Approximate values from a learned model for real and hypothetical materials (not simulated directly)

C2/m As2Te3(201) on C2/c Ba2ZnO3(001); ML-r2SCAN+rVV10 with HSE06 band edges; VBO (film relative to the substrate): 1.54 eV
WP in P4/nmm, (001) surface; ML-RPBE; nitrogen adsorption energy calculated with the RPBE functional: -0.04 eV
Cs$_2$Mn(SO$_4$)$_2$ in P2$_1$/c, (011) surface, from the bulk band edges; ML-r2SCAN+U; VBM depth below vacuum: 5.25 eV
PbHf$_x$Ti$_{1-x}$O$_3$ (x = 0.75)/LaSc$_x$Y$_{1-x}$O$_3$ (x = 0.25) interface, strained to KNbO$_3$ (001); an ML model of a dielectric-dependent hybrid + SOC (remark: this method failed a lab check); CBO (second layer relative to the first layer): 2.87 eV
Sr$_3$Ru/amorphous ZrO$_2$ gate stack; ML-r2SCAN (remark: a learned potential made the glass); rigid work of separation: 2.85 J m-2
Ca3Ga8P14 in P21/c, Ga vacancy, in the growth that favours it most; ML-r2SCAN with HSE06 band edges (remark: further charges may be stable); energy of defect formation with the Fermi level at the gap centre: 1.52 eV
intermetallic Y$_6$Ca$_2$Mg in C2/m, one yttrium and one calcium atom with their lattice sites swapped, charge: 0; ML-r2SCAN; formation energy of a close antisite pair: 0.07 eV
yttrium tungsten silicide (Y$_2$W$_3$Si$_4$) in Pnma, (112) surface; ML-r2SCAN; E$_{vac}$ − E$_F$: 3.92 eV
titanium palladium phosphide (TiPdP) in Pnma; ML-r2SCAN; estimated E$_g$: 0.00 eV
Y$_2$Sc$_3$Mn$_3$Ni$_2$Bi$_{10}$O$_{30}$ in P-1; ML-r2SCAN; shear modulus G: 56 GPa
scandium indium selenide (Sc$_3$InSe$_6$) in C2/c, Sb substitutional on Se; ML-HSE06 (remark: further charges may be stable); (0/−) acceptor level above the valence band: 0.68 eV
NaI(100) [Fm-3m]/Cu$_2$ZnSnS$_4$(100) [I-4] interface, lattice match 2; ML-r2SCAN+rVV10 with HSE06 band edges; VBO (film relative to the substrate): 0.24 eV
C2H8AgN2O4Re in P-1; ML-r2SCAN (remark: without LO-TO splitting); highest phonon wavenumber at q = 0 (without LO–TO splitting): 3426 cm-1
Ni2B in Pnnm, (110) surface; ML-r2SCAN; CO adsorption energy (r2SCAN): -1.88 eV
intermetallic Ti$_6$GaSn$_8$Pd$_{13}$ in R-3m; ML-r2SCAN; E$_{form}$: -0.55 eV/atom
intermetallic CaMg$_2$Pd$_3$ in P4/mmm, (111) surface; ML-RPBE; chlorine adsorption energy calculated with the RPBE functional: -1.90 eV